Values estimated by a neural network

DyTb2Rb3Te6 (C2/m, #12) by ML-r2SCAN+rVV10, without spin-orbit coupling, over all directions -> mean electron effective mass 0.49 m_e